These calculated values have been blurred a little, so none is exact

Within approximate HSE06, the S_O-Li_i complex in monoclinic HfO2 (remark: S_O–Li_i(+7) may not be converged; the host may rearrange around S_O–Li_i(+7); the host may rearrange around S_O(+6); S_O(+6) may not be converged; a level of S_O–Li_i may be missing) is found to have a binding energy (positive if they attract) (S_O(+6) + Li_i(+1) → S_O–Li_i(+7)) of -0.92 eV.
A single Li atom replacing Ga directly beside Si occupying one Ga site in β-Ga2O3 was studied in approximate HSE06, where its binding energy of the neutral pair equals 3.56 eV.
Cr_Ti with a neighbouring V_Ti in TiSi2 (C54) was studied in approximate r2SCAN, where its hopping barrier for long-range diffusion (along [0 1 1]) equals 3.82 eV.
Within approximate HSE06, interstitial H beside N replacing a P atom in zinc-blende GaP is found to have a binding energy (attraction positive) for N_P(0) + H_i(+1) → N_P–H_i(+1) of 1.14 eV.
The C_Si substitutional defect as a nearest neighbour of an empty Ge lattice site in SiGe, ordered as zinc blende (the real alloy is random) was studied in approximate HSE06 (remark: C_Si–v_Ge(+1) can rearrange into a lower defect; C_Si–v_Ge(0) can rearrange into a lower defect; at or just beyond a band edge in HSE06), where its (+1/0) level measured from the valence band maximum equals -0.29 eV.
Within approximate HSE06, the 1NN complex of Ge occupying one In site with substitutional Mg on the In site in bixbyite In2O3 is found to have a binding energy associated with Ge_In(+1) + Mg_In(-1) → Ge_In–Mg_In(0) of 0.4 eV.
A F interstitial in monoclinic ZrO2 (space group P21/c) was studied in approximate HSE06 (remark: the host may rearrange around F_i(0); F_i can rearrange into a lower defect), where its thermodynamic charge transition level (0/-1) from the valence band equals 1.46 eV.
Within approximate HSE06, the Si_Y substitutional defect with the F-on-O substitution as its nearest neighbour in bixbyite Y2O3 is found to have a transition level above valence band (-1/-2) of 5.11 eV.
Within approximate HSE06, the F_O substitutional defect adjacent to a vacant O site in α-quartz SiO2 is found to have a (+1/0) level measured from the valence band maximum of 5.14 eV.
The 1NN complex of a single C atom replacing Si with Mg on the Si sublattice in β-Si3N4 was studied in approximate HSE06 (remark: some electrons of C_Si–Mg_Si(-4) may be the host's own; C_Si–Mg_Si(-4) may not be converged), where its thermodynamic charge transition level (-2/-4) from the valence band equals 4.91 eV.
The Ge_La-Zr_La complex in A-La2O3 was studied in approximate HSE06 (remark: Ge_La–Zr_La(0) has rearranged away from the named sites; the host may rearrange around Ge_La–Zr_La(0); a level of Zr_La(0) may be missing), where its neutral binding energy equals 2.79 eV.
Within approximate HSE06, interstitial Pt atoms, q = 0 in 4H-SiC is found to have an energy barrier for diffusion (excluding formation) (within the (0 0 1) plane) of 1.15 eV.
The B_Si substitutional defect immediately neighbouring the Ge-on-Si substitution in diamond cubic Si was studied in approximate HSE06, where its neutral binding energy equals 0.23 eV.
Within approximate HSE06, the nearest-neighbour configuration of C occupying one As site and the N-on-As substitution in zinc-blende GaAs is found to have a charge-neutral pair binding energy of -0.42 eV.
A complex of a B_Mg substitution and a gallium atom occupying a magnesium site in rock-salt MgO was studied in approximate HSE06, where its fixed-charge binding energy for B_Mg(+1) + Ga_Mg(+1) → B_Mg–Ga_Mg(+2) equals -0.13 eV.
Within approximate HSE06, the F_i defect adjacent to P on the N sublattice in wurtzite GaN (space group P63mc) is found to have a thermodynamic +3/+1 level above the valence band of 1 eV.